Read every value below as a machine-learned estimate of what the stated method would give, not as a calculation or measurement. Some random noise has been added.

Entry for the Rh(111)/KBr(001) junction incorporating N at 1/4 monolayer coverage (remark: not checked against measurements): ML-estimated r2SCAN relaxed work of separation (cost per unit area of detaching the film, with the impurity on the more favourable face) = 0.34 J m⁻².
ML-estimated r2SCAN puts the impurity-modified work of separation for Rh(111) on IrO$_2$(101) with N at an areal density of 12.2 nm^-2 where the two meet (remark: not checked against measurements) at 1.27 J m⁻².
The value we adopt for the ML-estimated r2SCAN relaxed interfacial work of separation of Nb$_2$O$_5$(111) covered first with 5.0 atoms/nm² of F and then with Sn(100) (remark: not checked against measurements) is about 0.8 J m⁻².
Note on Al(001) on Mo$_2$C(110) with 4.2 atoms of S per square nanometre where the two meet (remark: not checked against measurements): separation energy per unit area (after relaxation, impurity kept on the side that minimizes the energy) with ML-estimated r2SCAN is about 1.0 J m⁻².
The interfacial work of separation (both surfaces relaxed, impurity retained by the one that binds it more strongly) that ML-estimated r2SCAN assigns to Ba(110) on MgO(001) with 0.83 ML of Al where the two meet (remark: not checked against measurements) is 0.1 J m⁻².
As for Sn(100) bonded to HfN(001) with H at an areal density of 9.8 nm^-2 in between (remark: not checked against measurements), the relaxed work of separation (impurity left on the energetically preferred surface) with ML-estimated r2SCAN comes out at 0.9 J m⁻².
Next is the Zn(0001)/rutile-structured TiO$_2$(110) stack with S at 2/3 monolayer coverage between the layers (remark: not checked against measurements), where ML-estimated r2SCAN puts the impurity-modified work of separation at 0.7 J m⁻².
Within ML-estimated r2SCAN, the work of separation after relaxation for Tl(0001) bonded to TaSi$_2$(10-11) with Mg at 12.9 atoms per nm² in between (remark: not checked against measurements) comes to 1.2 J m⁻².
